ML estimates (not first-principles results)

Cr2Zr2Ge2C (C2/m, #12) was studied in ML-r²SCAN, where its E_f equals -0.54 eV atom⁻¹.